Surrogate-model predictions

crystal; symmetry; case; method; migration barrier [eV]
YOF; R-3m; Na migration by the interstitial mechanism, rhombohedral, charge +1; ML-estimated r2SCAN meta-GGA; 1.93